Surrogate-model predictions

{"compound": "tetragonal NbP(001)/hexagonal TiSe(101̄0) interface", "method": "surrogate r2SCAN+rVV10", "work of separation [J/m²]": 3.03}
{"compound": "bixbyite-structured Y₂O₃(110)–CuAu(101) interface", "method": "surrogate r2SCAN+rVV10", "remark": "this method failed a lab check: a work of adhesion's change between two substrates", "work of separation [J/m²]": 1.04}
{"compound": "cubic TiC(100)/bct In(001) interface", "method": "surrogate r2SCAN+rVV10", "work of separation [J/m²]": 1.2}
{"compound": "P42/nmc Nb4O5(100) on F-43m InSb(110)", "method": "surrogate r2SCAN+rVV10", "remark": "this method failed a lab check: work of separation", "work of separation [J/m²]": 1.96}
{"compound": "α-MoB-structured MoB(112)–Ce(001) interface", "method": "surrogate r2SCAN+rVV10", "remark": "this method has passed no lab check, and failed one on pairs that react", "work of separation [J/m²]": 3.42}
{"compound": "cubic Nb₃Sn(111)/trigonal SrMg₂As₂(0001) interface", "method": "surrogate r2SCAN+rVV10", "remark": "this method failed a lab check: work of separation", "work of separation [J/m²]": 2.18}
{"compound": "I4/mmm Ca4As2O(001) on I-42d CuBS2(101)", "method": "surrogate r2SCAN+rVV10", "work of separation [J/m²]": 1.4}
{"compound": "P63/mcm Ta5N6(0001) on Pm-3m LuMg(100)", "method": "surrogate r2SCAN+rVV10", "work of separation [J/m²]": 3.4}